Estimated by a model fitted to DFT

At the estimated HSE06 level, Te migration by the vacancy mechanism in BeO (space group P63mc) (wurtzite, on O's site, paired with a vacancy of O, charge +1) shows a migration barrier of 4.82 eV.

According to surrogate r²SCAN, Ni migration by the vacancy mechanism in SiC (space group F-43m) (3C, on C's site, paired with a vacancy of C, charge +1) has a migration barrier of 4.37 eV.